* Im-3m Nb(100) on a R-3m TlBiS2(01-12) substrate, fit 2: ML-r²SCAN+rVV10 (remark: this method failed a lab check) work of separation W_sep 2.9 J m⁻²
* Ta7ZnCr3Mo9 [Pmm2, orthorhombic]: ML-r2SCAN compression modulus 229 GPa
* NaLi11P4 [Pm-3m, cubic]: ML-r²SCAN+rVV10, quasi-harmonic to first order r²SCAN orientation-averaged coefficient of linear thermal expansion at room temperature 32 ppm/K
* CdGeCO [R3m]: ML-r2SCAN rigidity modulus 66 GPa
* AuGa2/H-terminated diamond(111) Schottky junction: ML-r2SCAN areal energy density of the interface -0.3 J m⁻²
* Ra2MoO4 [Pbca, orthorhombic]: ML-r²SCAN+U and HSE06 static dielectric constant κ 21
* Bi2MoO6 [R32]: ML-r2SCAN Tr(κL)/3 of the isotopically pure material at room temperature (BTE, r2SCAN functional) 1.2 W/mK
* Na3BiSb2Te6 [P-1, triclinic]: ML-r2SCAN static dielectric constant κ 60
* Ir(110) contact to MoSSe monolayer (S side down): ML-r²SCAN+rVV10 with HSE06 band edges (remark: this method failed a lab check) barrier height ΦBn 0.7 eV
* K2Fe(TeO3)2 [R-3m, rhombohedral]: ML-r2SCAN effective mass of electrons 1.9 m_e
* Fm-3m ThN(100) on I4/mmm PbF4(001): ML-r²SCAN+rVV10 with HSE06 band edges (remark: this method failed a lab check) barrier height ΦBn -0.1 eV
* Sc2(ThN2)3 [P312, trigonal]: ML-r2SCAN effective mass of electrons 0.9 m_e
* BeGa/Al2O3: ML-r2SCAN (remark: a learned potential made the glass) ideal work of separation with unrelaxed surfaces 1.7 J m⁻²
* Ba2InGa2 [C2/c, monoclinic]: ML-r2SCAN predicted band gap 0.0 eV
* Ba3Ta2O8 [R-3], (01-15) surface: ML-r2SCAN VBM depth below vacuum 6.0 eV
* P-1 HfZrO4(001) [baddeleyite (001)] on Cmcm CaPtO3(110): ML-r²SCAN+rVV10 with HSE06 band edges valence-band edge of the film above that of the substrate -1.4 eV
* Ba3ScP3 [Pnma]: ML-r2SCAN static dielectric constant κ 18
* TiTe2 contact to α-In2Se3 monolayer (octahedral In down): ML-r²SCAN+rVV10 work of separation without relaxation 0.3 J m⁻²
* Th2InGe2 [P4/mbm], (211) surface: ML-r2SCAN work function φ 3.6 eV
* SrCuCrSe3 [P21/m, monoclinic]: ML-r²SCAN+rVV10 (remark: without LO-TO splitting) highest Γ-point phonon frequency 261 cm^-1
* largely disordered CrPt/Al2O3: ML-r2SCAN (remark: a learned potential made the glass; this method failed a lab check) EWF 4.7 eV
* P-3m1 Nd2O3(01-11) on a P21/c As2Se3(010) substrate: ML-r²SCAN+rVV10 (remark: this method failed a lab check) work of separation W_sep 0.5 J m⁻²
* ScPd2Al [Fm-3m], neutral Al vacancy, Al-rich: ML-r2SCAN energy of formation 2.6 eV
* CsRbCuCl4 [P21/m, monoclinic]: ML-r²SCAN+rVV10 effective hole mass 2.5 m_e
* Fe2NiZn [F-43m, cubic]: ML-r2SCAN rigidity modulus 55 GPa
* Nb(100) contact to Bi2Te3 monolayer: ML-r²SCAN+rVV10 work of separation without relaxation 4.2 J m⁻²
* CaZnPb [P63mc]: ML-r2SCAN predicted band gap 0.0 eV
* amorphous As94Ta6 oxide: ML-HSE06 (remark: a learned potential made the glass) predicted energy gap including band tails 4.4 eV
* a-Si0.89Na0.06Y0.05O0.226N1.106: ML-r2SCAN (remark: a learned potential made the glass) ε(0) 9
* amorphous As54Ga46 oxide: ML-r2SCAN (remark: a learned potential made the glass) ε(0) 9
* Ti36Al12Ag3Mo9Pd4 [P-6m2, hexagonal], diffusion of interstitial aluminum, path: the easiest: ML-r²SCAN on a learned potential's paths migration barrier 0.9 eV
* dibismuth trimolybdenum dodecaoxide [P-421m, tetragonal]: ML-r2SCAN ΔHf -1.9 eV per atom